Estimated by a model fitted to DFT

Task: estimate the ML-HSE06 result for the Ta_In–C_In center in bixbyite In2O3.
Answer: binding energy (positive if they attract) (C_In(+1) + Ta_In(+2) + e⁻ → C_In–Ta_In(+2)) 0.4 eV

Task: estimate the estimated HSE06 result for Hf on Si's site next to Zr on Si's site in beta-Si3N4 [P63/m].
Answer: binding energy (positive if they attract) (Hf_Si(0) + Zr_Si(0) + h⁺ → Hf_Si–Zr_Si(+1)) 0.06 eV